Sr₃Li₈CaGe₄O₁₆ [Pc, no. 7] | ML-HSE | predicted VBM–CBM gap: 5.8 eV
Na8V2Cl4O7 [P4/mnc] | ML-HSE | predicted VBM–CBM gap: 4.1 eV
MgVO(PO₄) [Fd3̄m, no. 227] | ML-HSE | predicted VBM–CBM gap: 2.9 eV
FeRhO3 [Cmc21] | ML-HSE | predicted VBM–CBM gap: 2.3 eV
Ta₂Cr₃Sn₂F₂₆ [P1̄, no. 2] | ML-HSE | predicted VBM–CBM gap: 4.3 eV
Al₂NiNbO₆ [P2₁/c, no. 14] | ML-HSE | predicted VBM–CBM gap: 1.7 eV
MgTiO₂F₂ [Pc, no. 7] | ML-HSE | predicted VBM–CBM gap: 4.7 eV
NaPaO₃ [Pm3̄m, no. 221] | ML-DD-r2SCANH with spin-orbit coupling | predicted VBM–CBM gap: 5.5 eV